Machine-learning estimates, not calculations

Ti<sub>5</sub>Te<sub>4</sub> (100) grown on KAgO (101); surrogate r2SCAN+rVV10 (remark: this method failed a lab check: work of separation); work of interfacial separation: 0.72 J m-2
NbB<sub>2</sub> (10-11) grown on Sb (0001); surrogate r2SCAN+rVV10; work of interfacial separation: 0.92 J m-2
PtGe<sub>2</sub> (010) grown on ScPtSb (110); surrogate r2SCAN+rVV10 (remark: this method failed a lab check: work of separation); work of interfacial separation: 1.87 J m-2
Ir(001) on ScPO4(100) (zircon structure); surrogate r2SCAN+rVV10 (remark: this method failed a lab check: a work of adhesion's change between two substrates); work of separation (WoS): 0.94 J m-2